VF3·2H2O (P2_1/c) by ML-r²SCAN+U+rVV10 => me* 31 m_e